Surrogate-model predictions

We ran estimated r2SCAN+rVV10 on Co(0001) on O-ended PdCoO2(0001) (delafossite structure) (remark: this method has passed no lab check, and failed one on pairs that react) and found that its work of separation is 3.4 J/m^2. When orthorhombic RuAs₂(010) on a rhombohedral KErTe₂(101̄4) substrate is calculated with estimated r2SCAN+rVV10, the work of separation is 0.6 J/m^2. When tetragonal Cu₂ZnSnSe₄(100) on a chalcopyrite MgGeAs₂(100) substrate is calculated with estimated r2SCAN+rVV10, the work of separation is 1.4 J/m^2. When Pnma TiB(001) on F-43m GaN(100) is calculated with estimated r2SCAN+rVV10 (remark: this method failed a lab check: work of separation), the work of separation is 5.2 J/m^2. We ran estimated r2SCAN+rVV10 on I4/mmm TiAl3(001) on Pm-3n Nb3Pt(110) and found that its work of separation is 4.1 J/m^2. We ran estimated r2SCAN+rVV10 on orthorhombic HfSi(001) on an orthorhombic Sr₂Sn(100) substrate (remark: this method failed a lab check: work of separation) and found that its work of separation is 1.2 J/m^2. We ran estimated r2SCAN+rVV10 on hexagonal K₃Sb(101̄1) on an orthorhombic SiSe₂(110) substrate and found that its work of separation is 0.4 J/m^2. When cubic LaMg(110) on a monoclinic Nb₂Se₃(101̄) substrate is calculated with estimated r2SCAN+rVV10, the work of separation is 1.7 J/m^2.